Machine-learning estimates, not calculations

Nb2AlC (0001) [P63/mmc]/aluminum tetraoxycarbide (110) [Cmc21] interface by ML-r2SCAN+rVV10 (remark: this method failed a lab check: work of separation) => work of separation 1.84 J/m^2
FeCo (110) [Pm-3m]/gallium fluoride (10-14) [R-3c] interface by ML-r2SCAN+rVV10 (remark: this method failed a lab check: work of separation) => work of separation 1.37 J/m^2
iridium monosilicide (010) [Pnma]/Hf2Ge (112) [I4/mcm] interface by ML-r2SCAN+rVV10 => work of separation 3.7 J/m^2
Fm-3m NiSi2(111) on I4/m Ti4O5(101) by ML-r2SCAN+rVV10 => work of separation 3.31 J/m^2
pentatitanium trisilicide (0001) [P63/mcm]/Ni2In3 (01-11) [P-3m1] interface by ML-r2SCAN+rVV10 => work of separation 2.85 J/m^2
Pnma NiGe(011) on I4/mmm HfH2(101) by ML-r2SCAN+rVV10 => work of separation 2.36 J/m^2
gold (110) [Fm-3m]/rubidium hexachlorotellurate (110) [Fm-3m] interface by ML-r2SCAN+rVV10 (remark: this method failed a lab check: work of separation) => work of separation 0.34 J/m^2
P42/m PdS(100) on F-43m TiPtSn(110) by ML-r2SCAN+rVV10 => work of separation 2.5 J/m^2
PtCoO2 (0001) [R-3m]/rhodium silicide (100) [P213] interface by ML-r2SCAN+rVV10 => work of separation 4.87 J/m^2
scandium phosphate (100) (zircon structure) with a platinum (111) overlayer by ML-r2SCAN+rVV10 (remark: this method failed a lab check: a work of adhesion's change between two substrates) => work of separation 0.71 J/m^2
platinum silicide (100) [Pnma]/LaPb3 (111) [Pm-3m] interface by ML-r2SCAN+rVV10 => work of separation 2.02 J/m^2
C2/m TaSb2(10-1) on Im-3m Li(110) by ML-r2SCAN+rVV10 => work of separation 1.85 J/m^2
zirconium monotelluride (11-20) [P-6m2]/iridium (110) [Fm-3m] interface by ML-r2SCAN+rVV10 => work of separation 3.88 J/m^2
CoPt (100) [P4/mmm]/copper (111) [Fm-3m] interface by ML-r2SCAN+rVV10 => work of separation 3.65 J/m^2
cobalt (111) [Fm-3m]/trinickel silicide (111) [Pm-3m] interface by ML-r2SCAN+rVV10 => work of separation 4.86 J/m^2
scandium monosilicide (010) [Cmcm]/yttrium disilicide (101) [I41/amd] interface by ML-r2SCAN+rVV10 => work of separation 1.74 J/m^2
titanium carbide (001) (rock salt structure) with a silver (111) overlayer by ML-r2SCAN+rVV10 (remark: this method has passed no lab check, and failed one on pairs that react) => work of separation 1.64 J/m^2
barium titanate (11-20) [R3m]/barium zirconate (100) [Pm-3m] interface by ML-r2SCAN+rVV10 => work of separation 1.29 J/m^2
P63/mmc Ru(10-11) on Fm-3m Rh(111) by ML-r2SCAN+rVV10 => work of separation 5.52 J/m^2
Pm-3m LaPd3(100) on F-43m NbRuSb(110) by ML-r2SCAN+rVV10 (remark: this method failed a lab check: work of separation) => work of separation 3.05 J/m^2
antimony trioxide (100) (valentinite structure) with a calcium (111) overlayer by ML-r2SCAN+rVV10 (remark: this method failed a lab check: a work of adhesion's change between two substrates) => work of separation 0.76 J/m^2
actinium (111) [Fm-3m]/Ti2GaC (0001) [P63/mmc] interface by ML-r2SCAN+rVV10 => work of separation 2.56 J/m^2
Ta-terminated ditantalum boride (001) (CuAl2 structure) with a chromium (110) overlayer by ML-r2SCAN+rVV10 (remark: this method has passed no lab check, and failed one on pairs that react) => work of separation 4.62 J/m^2
Pbcn Mo2C(010) on Fd-3m YIr2(111) by ML-r2SCAN+rVV10 => work of separation 4.11 J/m^2